ML estimates for real and hypothetical materials (not calculations).

ML-r²SCAN predicts that La2Al4Ni9Ag4 (P6_3/mmc) has an atomization energy per atom of 4.26 eV per atom.
ML-r²SCAN gives BaMgZrTi4Ge2N (F-43m) an atomization energy per atom of 4.74 eV per atom.
ML-r²SCAN gives NbAu3 (P4/mmm) an atomization energy per atom of 4.31 eV per atom.
ML-r²SCAN+rVV10 predicts that LaV3O9 (C2/m) has an atomization energy per atom of 6.26 eV per atom.